These calculated values have been blurred a little, so none is exact

| compound | space group | case | theory | remark | result |
|---|---|---|---|---|---|
| 4H-silicon carbide | - | defect pair of Si-site B and Si-site Ga | approximate HSE06 | - | binding energy of the complex for (B$_{Si}$–Ga$_{Si}$)$^{-2}$ formed from B$_{Si}^{-1}$ + Ga$_{Si}^{-1}$ (isolated defects minus complex) -0.38 eV |
| alpha-quartz silicon dioxide | P3$_{2}$21, No. 154 | defect pair of Si-site Ge and the O self-interstitial | approximate HSE06 | - | binding energy of the complex for (Ge$_{Si}$–O$_{i}$)$^{+2}$ formed from Ge$_{Si}^{0}$ + O$_{i}^{+1}$ + h⁺ (isolated defects minus complex) 0.85 eV |
| monoclinic HfO2 | P21/c | S on O's site next to Ta on Hf's site | approximate HSE06 | the host may rearrange around S_O–Ta_Hf(+7); S_O–Ta_Hf(+7) may not be converged; the host may rearrange around S_O(+6); S_O(+6) may not be converged; a level of S_O–Ta_Hf may be missing | binding energy of the complex for (S$_{O}$–Ta$_{Hf}$)$^{+7}$ formed from S$_{O}^{+6}$ + Ta$_{Hf}^{+1}$ (isolated defects minus complex) -1.45 eV |
| gallium(III) nitride (GaN) | - | defect pair of Ga-site C and Ga-site Ge | approximate HSE06 | at or just beyond a band edge in HSE06 | (0/+1) donor level above the valence band 2.63 eV |
| cadmium telluride (CdTe) | - | defect pair of Te-site Cl and Te-site Cl | approximate HSE06 | - | binding energy of the complex for Fermi energy at the valence band edge (isolated defects minus complex) -0.01 eV |
| IGZO (InGaZnO$_{4}$) | P2/m, No. 10 | defect pair of Zn-site Li and Zn on the Ga site, ordered alloy | approximate HSE06 | - | binding energy of the complex for (Li$_{Zn}$–Zn$_{Ga}$)$^{-1}$ formed from Li$_{Zn}^{-1}$ + Zn$_{Ga}^{0}$ (isolated defects minus complex) 0.25 eV |
| Ga2O3 | C2/m | Be migration by the vacancy mechanism, β-phase, on Ga's site, paired with a vacancy of Ga, charge -4 | approximate HSE06 | The guest and the vacancy have formal charges of one sign, so they may repel, and be kept together only by the definition | migration barrier E$_{m}$ in the [0 0 1] direction 1.44 eV |
| alpha-quartz GeO2 | P3121 | Hf on Ge's site next to N on O's site | approximate HSE06 | the host may rearrange around Hf_Ge–N_O(+2); the host may rearrange around N_O(+2) | binding energy of the complex for (Hf$_{Ge}$–N$_{O}$)$^{+2}$ formed from Hf$_{Ge}^{0}$ + N$_{O}^{+2}$ (isolated defects minus complex) 0.92 eV |
| rhombohedral lanthanum aluminum oxide | R$\bar{3}$c, No. 167 | defect pair of O-site F and Al-site Hf | approximate HSE06 | - | binding energy of the complex for (F$_{O}$–Hf$_{Al}$)$^{+1}$ formed from F$_{O}^{+1}$ + Hf$_{Al}^{+1}$ + e⁻ (isolated defects minus complex) -0.63 eV |
| α-Al2O3 | R-3c | N on O's site next to N on O's site | approximate HSE06 | - | binding energy of the complex for neutral pair from neutral constituents (isolated defects minus complex) 0.95 eV |
| C-type yttrium(III) oxide | - | Y-site Zn | approximate HSE06 | the host may rearrange around Zn_Y(+1); the host may rearrange around Zn_Y(+2) | (+1/+2) double donor level above the valence band 0.05 eV |
| metallic rhodium (Rh) | - | Mo–vacancy pair moving on the Rh sublattice | approximate r2SCAN | - | 3D migration energy barrier E$_{m}$ 2.01 eV |
| zinc telluride (ZnTe) | - | K diffusing interstitially, +1 charge state | approximate HSE06 | The lowest form's or the saddle's largest moves, in the smaller cell and then in HSE06, add up to over 0.8 Å, so HSE06's value is less sure | 3D migration energy barrier E$_{m}$ 0.9 eV |
| HZO (HfZrO$_{4}$) | Pc, No. 7 | defect pair of Hf-site Al and Hf-site Ti, ordered alloy | approximate HSE06 | Al_Hf–Ti_Hf can rearrange into a lower defect | (−2/−1) double acceptor level above the valence band 4.04 eV |
| diamond cubic Si | Fd-3m | S on Si's site next to interstitial N | approximate HSE06 | - | binding energy of the complex for (S$_{Si}$–N$_{i}$)$^{0}$ formed from S$_{Si}^{+1}$ + N$_{i}^{-1}$ (isolated defects minus complex) 1.47 eV |
| iridium (Ir) | - | Ti–vacancy pair moving on the Ir sublattice | approximate r2SCAN | - | 3D migration energy barrier E$_{m}$ 2.67 eV |
| zinc(II) oxide (ZnO) | - | defect pair of Zn-site Mg and Zn-site Sn | approximate HSE06 | at or just beyond a band edge in HSE06 | (0/+1) donor level above the valence band 2.46 eV |
| BN | F-43m | C on N's site next to a vacancy of B | approximate HSE06 | C_N–v_B can rearrange into a lower defect | binding energy of the complex for (C$_{N}$–Vac$_{B}$)$^{-1}$ formed from C$_{N}^{-1}$ + Vac$_{B}^{0}$ (isolated defects minus complex) 1.26 eV |
| rutile titania | P4$_{2}$/mnm, No. 136 | Fe diffusing interstitially, +3 charge state, unpaired electrons: 3 | approximate r2SCAN | The test that the top is a first-order saddle didn't settle; If the spin changes on the way, to 5 unpaired electrons, the barrier in r2SCAN could be as low as 0.20 eV; In HSE06 the form with 5 unpaired electrons is 0.30 eV lower, and its own barrier is 0.24 eV | migration barrier E$_{m}$ in the [0 0 1] direction 0.76 eV |
| monoclinic ZrO2 | P21/c | N on O's site next to interstitial H | approximate HSE06 | - | binding energy of the complex for (N$_{O}$–H$_{i}$)$^{-2}$ formed from N$_{O}^{-1}$ + H$_{i}^{-1}$ (isolated defects minus complex) -0.48 eV |
| cuprite dicopper oxide | - | defect pair of O-site N and an O vacancy defect | approximate HSE06 | - | binding energy of the complex for Fermi energy at the valence band edge (isolated defects minus complex) 0.2 eV |
| diamond (carbon) | - | defect pair of substitutional Sn and the C self-interstitial | approximate HSE06 | Sn_C–C_i(+1) may not be converged | binding energy of the complex for (Sn$_{C}$–C$_{i}$)$^{+1}$ formed from Sn$_{C}^{0}$ + C$_{i}^{+1}$ (isolated defects minus complex) 2.38 eV |
| zincblende zinc(II) sulfide | F$\bar{4}$3m, No. 216 | Hf diffusing interstitially, +2 charge state | approximate r2SCAN | - | 3D migration energy barrier E$_{m}$ 0.93 eV |
| hafnium orthosilicate (HfSiO$_{4}$) | I4$_{1}$/amd, No. 141 | defect pair of Si-site P and an O vacancy defect | approximate HSE06 | - | binding energy of the complex for Fermi energy at mid-gap (isolated defects minus complex) 1.29 eV |
| β-Si3N4 | P63/m | B on Si's site next to a vacancy of N | approximate HSE06 | - | binding energy of the complex for neutral pair from neutral constituents (isolated defects minus complex) 5.17 eV |
| bixbyite In2O3 | Ia-3 | Mg on In's site next to a vacancy of In | approximate HSE06 | - | (−3/−1) transition level above the valence band 2.17 eV |
| cubic scandium(III) oxide | - | defect pair of a H interstitial and a H interstitial | approximate HSE06 | - | (−2/0) transition level above the valence band 4.02 eV |
| sinoite (disilicon dinitride oxide) | - | defect pair of N-site C and a N vacancy defect | approximate HSE06 | C_N–v_N can rearrange into a lower defect; v_N(+3) can rearrange into a lower defect; v_N can rearrange into a lower defect | binding energy of the complex for (C$_{N}$–Vac$_{N}$)$^{+3}$ formed from C$_{N}^{0}$ + Vac$_{N}^{+3}$ (isolated defects minus complex) 0.48 eV |
| zinc(II) selenide (ZnSe) | - | H diffusing interstitially, +1 charge state | approximate r2SCAN | - | 3D migration energy barrier E$_{m}$ 0.09 eV |
| aluminum nitride (AlN) | - | defect pair of Al-site Hf and a N vacancy defect | approximate HSE06 | - | binding energy of the complex for (Hf$_{Al}$–Vac$_{N}$)$^{+3}$ formed from Hf$_{Al}^{+1}$ + Vac$_{N}^{+2}$ (isolated defects minus complex) -1.07 eV |
| gallium(III) arsenide (GaAs) | - | defect pair of As-site N and As-site Si | approximate HSE06 | - | binding energy of the complex for neutral pair from neutral constituents (isolated defects minus complex) -0.04 eV |
| ZrSiO4 | I41/amd | vacancy of Zr next to interstitial H | approximate HSE06 | the host may rearrange around v_Zr–H_i(0); the host may rearrange around v_Zr(0) | binding energy of the complex for neutral pair from neutral constituents (isolated defects minus complex) 6.59 eV |